Machine-learning estimates, not calculations

| Compound | Space group | System | Functional | Remark | Result |
|---|---|---|---|---|---|
| α-Al2O3 | - | complex of Sr in place of one Al atom and a Co interstitial | ML-HSE06 | shallow levels aren't counted | location of ε(+2/+1) above the valence band edge 1.39 eV |
| SiC | P63mc | Fe_C–V_C complex, q = +1, 4H | ML-predicted r2SCAN | - | hopping barrier for long-range diffusion 4.92 eV |
| α-quartz SiO2 | - | Na on Si's site next to interstitial Li | ML-HSE06 | - | binding energy (Fermi level at the valence band's top) -0.22 eV |
| β-Si3N4 | P63/m | complex of a Br_N substitution and P substituting for N | surrogate HSE06 | - | neutral-state association energy 0.37 eV |
| monoclinic HfO2 | - | nearest-neighbour pair of a single K interstitial and Ta on the Hf sublattice | ML-predicted HSE06 | - | energy lowering upon pairing, Ta_Hf(0) + K_i(+1) → Ta_Hf–K_i(+1) 0.19 eV |
| diamond cubic Si | Fd-3m | Pd on the Si site paired with an extra, interstitial Cu atom | estimated HSE06 | - | binding energy of the pair in charge state 0 0.87 eV |
| monoclinic ZrO2 | - | Zn_Zr-V_O complex | ML-HSE06 | - | binding energy for Zn_Zr(-2) + v_O(0) → Zn_Zr–v_O(-2) 0.89 eV |
| wurtzite GaN | - | Nb_Ga substitutional defect next to the Sn_Ga substitutional defect | ML-HSE06 | shallow levels aren't counted | +3/+2 level, VBM-referenced 1.61 eV |
| C | Fd-3m | sulfur substituting for carbon paired with interstitial fluorine | ML-estimated HSE06 | shallow levels aren't counted | ε(0/-1) above the valence band maximum 4.56 eV |
| wurtzite AlN | P63mc | B on Al's site next to Fe on Al's site | ML-HSE06 | - | pair binding energy at total charge +1 0.32 eV |
| 2H-MoS2 | P63/mmc | Mo_S-Fe_i pair | surrogate HSE06 | - | binding energy at E_F = mid-gap 0.3 eV |
| 2H-WSe2 | - | Si on Se's site next to interstitial N | estimated HSE06 | - | binding energy (positive if they attract) (Si_Se(0) + N_i(+1) → Si_Se–N_i(+1)) 1.94 eV |
| rutile GeO2 | P42/mnm | complex of As replacing a Ge atom and C at a Ge site | ML-HSE06 | - | binding energy (positive if they attract) (Fermi level at mid-gap) 0.33 eV |
| Ga2O3 | C2/m | interstitial selenium diffusion, β-phase, charge +6 | ML-predicted HSE06 | - | hopping barrier for long-range diffusion 2.2 eV |
| rutile SnO2 | - | C on O's site next to Nb on Sn's site | surrogate HSE06 | shallow levels aren't counted | charge transition level (0/-1) below the conduction band minimum 0 eV |
| bulk hexagonal BN | - | first-neighbour pair formed by a single P atom replacing B and the Hf-on-B substitution | ML-estimated HSE06 | - | equilibrium binding energy at the valence band's top -1.38 eV |